| Crystal | Theory | Remark | Hole barrier from the first layer into the second [eV] |
|---|---|---|---|
| Al0.0625Ga0.9375N/In0.25Ga0.75N on GaN(0001) | ML-HSE06+SOC | this method failed a lab check | -0.34 |